Output of a DFT surrogate for materials that may not exist (not calculations):

Compound & Space group & Functional & Enthalpy of formation [eV atom⁻¹] \\
\hline
Zn2Ga12Sc5 & C2/m & ML-DFT (r2SCAN) & -0.46 \\
CaY2ZrN4 & P2/m & ML-DFT (r2SCAN) & -1.83 \\
Ti2Co6Si2Ir3Rh3 & Im-3m & ML-DFT (r2SCAN) & -0.46 \\
HfVCr & No. 74 & ML-DFT (r2SCAN) & 0.04 \\
V$_{72}$SnGe$_{23}$N$_{24}$ & No. 42 & ML-DFT (r2SCAN) & -0.79 \\
Cr6Rh5Ru & Immm & ML-DFT (r2SCAN) & -0.10 \\
Cs28BaAs7S37 & P-3 & ML-DFT (r2SCAN) & -1.16 \\
Hf4PdGa3 & Pmm2 & ML-DFT (r2SCAN) & -0.58 \\